## melt-quenched amorphous boron yttrium oxide (Y/(B+Y) = 0.41)
ML-r2SCAN+rVV10 results
remark: a learned potential made the glass
formation energy per atom (E_form): -3.2 eV/atom

## melt-quenched amorphous NbSiTiOx (Nb:Si:Ti = 82:10:8)
ML-r2SCAN+rVV10 results
remark: a learned potential made the glass
formation energy per atom (E_form): -2.9 eV/atom